* CaO₂Zn (#123): ML-PBEsol+U static εr 37.6
* O₁₉Pr₅Ru₂Si₂Zn₃ (#2): ML-r2SCAN and PBEsol+U static εr 21.0